# Output of a DFT surrogate for possibly hypothetical materials

Hg8Zn7AsO16(001) (space group C2/m, no. 12) by ML-r²SCAN -> surface energy per unit area 0.39 J/m²
Na2Hg3S4 (space group Pbca), (001) surface by ML-r²SCAN -> surface energy per unit area 0.25 J/m²
Li2BaMg2Si2(01-15) (space group R-3m, no. 166) by ML-r2SCAN+rVV10 -> surface energy per unit area 0.79 J/m²
Y3Mn4Ge4(107) (space group Immm, no. 71) by ML-r²SCAN -> surface energy per unit area 1.33 J/m²
YRhSi2(112) (space group Cmcm, no. 63) by ML-r²SCAN -> surface energy per unit area 1.39 J/m²
NdFe2Ru2(101) (space group I4/mmm, no. 139) by ML-r²SCAN -> surface energy per unit area 1.93 J/m²
K3Rb3Al6Se8S2O2(01-12) (space group R3, no. 146) by ML-r²SCAN -> surface energy per unit area 0.38 J/m²
Ti6Mo(20-3) (space group C2/m, no. 12) by ML-r²SCAN -> surface energy per unit area 2.09 J/m²
CuSe3 (space group Pnnm), (102) surface by ML-r2SCAN+rVV10 -> surface energy per unit area 0.35 J/m²
Na3Pd8Hg (space group P63/mmc), (0001) surface by ML-r²SCAN -> surface energy per unit area 0.99 J/m²
Mg3Rh2Sr2CdSb4(101) (space group P-4m2, no. 115) by ML-r2SCAN+rVV10 -> surface energy per unit area 0.92 J/m²
strontium scandate(131) (space group Cmcm, no. 63) by ML-r²SCAN -> surface energy per unit area 1.14 J/m²
V2CrMn (space group P4/mmm), (101) surface by ML-r²SCAN -> surface energy per unit area 2.55 J/m²
Sc4Ga6Co4Ni(01-13) (space group P-3m1, no. 164) by ML-r²SCAN -> surface energy per unit area 1.57 J/m²
MgBeSe2 (space group Pna21), (010) surface by ML-r²SCAN -> surface energy per unit area 0.46 J/m²
NaZn3InTe5(100) (space group P1, no. 1) by ML-r2SCAN+rVV10 -> surface energy per unit area 0.38 J/m²
ZrPb(111) (space group Cmcm, no. 63) by ML-r²SCAN -> surface energy per unit area 0.76 J/m²
YGaCu2(10-10) (space group P63/mmc, no. 194) by ML-r²SCAN -> surface energy per unit area 1.46 J/m²
MgTi6S12(11-21) (space group P6222, no. 180) by ML-r2SCAN+rVV10 -> surface energy per unit area 0.60 J/m²
In2SiS5 (space group P63/mmc), (10-11) surface by ML-r2SCAN+rVV10 -> surface energy per unit area 0.29 J/m²
TiZn3 (space group P-6m2), (20-21) surface by ML-r2SCAN+rVV10 -> surface energy per unit area 1.65 J/m²
Sr6Zn5(100) (space group Immm, no. 71) by ML-r²SCAN -> surface energy per unit area 0.56 J/m²
La2Zn8Cd7GeSe8S12(01-1) (space group P-1, no. 2) by ML-r²SCAN -> surface energy per unit area 0.43 J/m²
Ca2NiN2(100) (space group I4/mmm, no. 139) by ML-r²SCAN -> surface energy per unit area 0.85 J/m²